Output of a DFT surrogate (not simulated directly):

Calculations on the monoclinic In₆S₇(001)/SiO₂(001) [I4̄2d] heterojunction, coincidence cell 2 with ML-r²SCAN+rVV10 with HSE06 band edges yield a valence band step from the substrate to the film of 4.23 eV. Calculations on MgO-Al₂O₃-SiO₂ glass (36.9 mol% SiO₂ and 19 mol% Al₂O₃, balance MgO) with an ML model of a learned potential yield a ρ of 2.69 g/cm³. With ML-r²SCAN+rVV10, we obtain for the V₂CS₂ homobilayer (remark: this method failed a lab check) a work of separation of 0.401 J/m^2. With ML-r²SCAN+rVV10, we obtain for Si₀.₅₆N₀.₂₅H₀.₁₉ glass (ρ = 1.981 g/cm³) (remark: a learned potential made the glass) an energy of formation from the elements of -0.29 eV per atom.